A machine-learned model estimated all of the following values to approximate the stated functional; they are not calculations or measurements. Some random noise has been added.

Surrogate r²SCAN | sodium (110)/B-terminated molybdenum diboride (0001) with manganese at 0.17 monolayer coverage between film and substrate (remark: not checked against measurements) | interfacial work of separation | about 1.70 J/m2
Within the surrogate HSE approximation, the binding energy (positive if they attract) (between neutral defects) for the complex formed by a zinc interstitial and a gold interstitial (Zn_i–Au_i) in antiferrodistortive strontium titanium oxide takes the value 2.4 eV.
If you need the relaxed work of separation (cost per unit area of detaching the film, with the impurity on the more favourable face) for ruthenium (0001) in contact with tantalum hemicarbide (01-12) across an interface containing zirconium impurities at 9.9e14 cm⁻² (remark: this method has passed no lab check, and failed one on pairs that react), surrogate r²SCAN+rVV10 gives 4.3 J/m2.
For the chromium interstitial at the boundary between silicon (110) and a film of trinickel boride (relaxed from COD 8102955) (remark: an idealized interface), the bulk-to-interface transfer energy (dopant energy at the best interface site minus that in the semiconductor) at the surrogate r²SCAN level of theory is -2.4 eV.
Here the stepwise interstitial binding energy for the complex formed when boron at an interstitial site joins a single Te2V defect in diamond cubic Si (Fd-3m) (remark: all defects neutral) is given by surrogate HSE as about 4.0 eV.
